{"compound": "NpPdCd", "space_group": "Pnma", "system": "Cd and Pd on each other's sites, charge: 0", "method": "ML-r2SCAN meta-GGA", "antisite pair formation energy (nearby sites) [eV]": 0.80}
{"compound": "B26C23H22Si29 glass (density 1.835 g/cm³)", "method": "ML-r2SCAN+rVV10", "remark": "a learned potential made the glass", "Young modulus [GPa]": 93}
{"compound": "β-(AlxGa1−x)2O3 (x = 0.25)/β-Al0.5In0.25Ga1.25O3 heterojunction (substrate: β-In0.25Ga1.75O3(001))", "method": "an ML model of a dielectric-dependent hybrid + spin-orbit coupling", "remark": "this method failed a lab check", "valence band step from β-Al0.5In0.25Ga1.25O3 to β-Al0.5Ga1.5O3 [eV]": 0.00}
{"compound": "TiCaN2", "space_group": "R-3m", "system": "neutral N vacancy (VN), in the nitrogen-rich limit", "method": "ML-r2SCAN meta-GGA", "formation enthalpy [eV]": 2.09}